ML estimates (not calculations):

4H-SiC(0001)/Ti$_{5}$Sn$_{3}$ interface by ML-r2SCAN => interface energy E$_{int}$ 1.47 J/m^2
La$_{2}$MgZnS$_{5}$ (space group Cmc2$_{1}$, no. 36), (1 0 0) face, from the bulk band edges by ML-HSE06 => E$_{vac}$ − E$_{VBM}$ 5.55 eV
MnO(OH)$_{2}$ bilayer by ML-r2SCAN+rVV10 (remark: this method failed a lab check) => work of separation 0.822 J/m^2
amorphous Mg58As42 oxide by ML-r2SCAN (remark: a learned potential made the glass) => E$_{form}$ -2.50 eV per atom
VMoH$_{20}$C$_{24}$O$_{10}$ (space group C2/c, no. 15) by ML-r2SCAN+rVV10 => formation enthalpy -0.42 eV per atom
amorphous SiO$_{2}$/HfO$_{2}$ with a mixed-oxide dipole layer (50% Li, 50% Eu) by ML-r2SCAN (remark: a learned potential made the glass; this method failed a lab check; the HfO2 is largely crystalline) => ΔV$_{T}$ -0.682 V
Si$_{16.6}$Hf$_{9.8}$Ti$_{4.7}$Al$_{2.7}$O$_{66.2}$ glass by ML-r2SCAN+rVV10 (remark: a learned potential made the glass) => E$_{form}$ -3.23 eV per atom
P-3m1 SrMg2As2(0001) on P-4m2 AlInP2(100) [zincblende (110)] by ML-r2SCAN+rVV10 with HSE06 band edges => valence band step from AlInP$_{2}$ to SrMg$_{2}$As$_{2}$ 0.16 eV